These calculated values have been blurred a little, so none is exact.

Estimated E_bind (neutral defects, isolated defects minus complex) for the antimony–phosphorus complex (Sb_Si–P_Si) in elemental silicon-I (approximate HSE06): 0.14 eV.
With approximate HSE06, the E_bind (neutral defects, isolated defects minus complex) for Lu on Hf's site next to Ti on Hf's site in monoclinic HfO2 (P21/c) is -0.19 eV.
Property: E_bind (neutral defects, isolated defects minus complex); system: the hydrogen–vacancy complex (H_i–Va_Mg) in cubic MgO (magnesia) (Fm-3m, #225); approximate HSE06 value: 6.98 eV.
The value we adopt for the approximate HSE06 E_bind (neutral defects, isolated defects minus complex) of the iron–arsenic complex (Fe_Ga–As_N) in wurtzite gallium(III) nitride (P6_3mc, #186) is about 0.1 eV.
As for the nitrogen–tantalum complex (N_i–Ta_Hf) in monoclinic hafnium dioxide (P2_1/c, #14) (remark: Ta_Hf–N_i can rearrange into a lower defect; N_i can rearrange into a lower defect), the E_bind (neutral defects, isolated defects minus complex) with approximate HSE06 comes out at about 2.70 eV.
With approximate HSE06, the E_bind (neutral defects, isolated defects minus complex) for the vacancy–indium complex (Va_O–In_Hf) in m-hafnium dioxide is 3.84 eV.
Density functional theory with approximate HSE06 puts the E_bind (neutral defects, isolated defects minus complex) for the boron–aluminum complex (B_Si–Al_Si) in 3C-carborundum (remark: Al_Si(0) may not be converged) at -0.06 eV.
According to approximate HSE06, the E_bind (neutral defects, isolated defects minus complex) for the zinc–hafnium complex (Zn_Al–Hf_Al) in alpha-aluminium oxide (R-3c, #167) equals about 6.35 eV.
What does approximate HSE06 give for the E_bind (neutral defects, isolated defects minus complex) of the vacancy–vacancy complex (Va_O–Va_Ga) in monoclinic InGaZnO4 (indium gallium zinc oxide) (P2/m, #10, ordered alloy phase) (remark: the host may rearrange around v_Ga(0); v_Ga can rearrange into a lower defect)? 4.73 eV.
For the vacancy–rhenium complex (Va_S–Re_Mo) in 2H-molybdenum(IV) sulfide (remark: the donor level of Re_Mo is probably too deep), the E_bind (neutral defects, isolated defects minus complex) at the approximate HSE06 level of theory is 0.69 eV.
